Output of a DFT surrogate for real and hypothetical materials (not first-principles results).

dittmarite-type KNiPO4·H2O / ML-r2SCAN+U / mean electron effective mass 23.5 electron masses